These calculated values have been blurred a little, so none is exact

Crystal, Space group, Case, Method, Remark, Result
monoclinic HfO2, P21/c, La on Hf's site next to Y on Hf's site, approximate HSE, the host may rearrange around La_Hf–Y_Hf(+1); a lower state of La_Hf–Y_Hf(+1) may be missing; the host may rearrange around La_Hf–Y_Hf(0), (0/+) level's depth below the conduction band minimum 5.19 eV
ZB gallium(III) arsenide, -, Ga on the As site adjacent to a substitutional Be impurity at the Ga site, approximate HSE, -, (2-/-) level's depth below the conduction band minimum 0.45 eV
monoclinic ordered Hf0.5Zr0.5O2, Pc, "substitutional W impurity at the Hf site adjacent to a substitutional La impurity at the Hf site, an ordered alloy", approximate HSE, -, (0/+) level's depth below the conduction band minimum 2.01 eV
wurtzite gallium(III) nitride, P6_3mc, native N interstitial adjacent to a substitutional Sc impurity at the Ga site, approximate HSE, -, (0/+) level's depth below the conduction band minimum 1.91 eV